Surrogate-model predictions for possibly hypothetical materials (not simulated directly).

Pnnm In4Se3(010) on P21/m MoTe2(001) / ML-r2SCAN+rVV10 (remark: this method failed a lab check) / work of separation 0.23 J/m²
Ca5V3O12 [P212121, no. 19] / ML-r2SCAN+U and PBEsol+U / electronic permittivity 4.29
AgCrTe2 [P63/mmc], (10-12) surface / ML-DFT (r2SCAN) / surface energy 0.39 J/m2
ZrO2(001) surface [Pnma, no. 62] / ML-DFT (r2SCAN) / ionization potential 7.53 eV
Ru2WSb [I41/amd], neutral W vacancy, W-rich / ML-DFT (r2SCAN) / formation energy 0.51 eV
non-crystalline Ga0.14As0.26Sb0.1S0.5 / ML-hybrid DFT (HSE06) (remark: a learned potential made the glass) / estimated gap without tail states 2.16 eV
Im-3m molybdenum(110)/P213 ruthenium monosilicide (110) Schottky contact / ML-r2SCAN+rVV10 with HSE06 band edges (remark: this method failed a lab check) / electron barrier 0.42 eV
Zn2RhIr5(112) surface [P4/mmm, no. 123] / ML-DFT (r2SCAN) / work function 5.15 eV
YSn3 contact to InGaAs2(001) / ML-DFT (r2SCAN) / interface energy -0.06 J/m²
YAu3Zn3 [Fm-3m, no. 225], Au diffusing interstitially, path: the easiest / ML-r2SCAN on a learned potential's paths / migration barrier 0.33 eV
ZnGa2S4(001) surface [Imma, no. 74], from the bulk band edges / ML-hybrid DFT (HSE06) / ionization potential 6.66 eV
non-crystalline B0.92Y0.08O1.5 / ML-DFT (r2SCAN) (remark: a learned potential made the glass) / static dielectric constant 4.68